Machine-learning estimates, not calculations

formula & functional & remark & work of separation [J/m²] \\
\hline
film of ZrGe (010) [Pnma] on Cs$_{2}$PtC$_{2}$ (10$\bar{1}$0) [P$\bar{3}$m1] & estimated r2SCAN+rVV10 & this method failed a lab check: work of separation & 0.53 \\
CuAu (101) on a TiAl-ended antiperovskite-structured Ti$_{3}$AlN (001) substrate & estimated r2SCAN+rVV10 & this method has passed no lab check, and failed one on pairs that react & 2.97 \\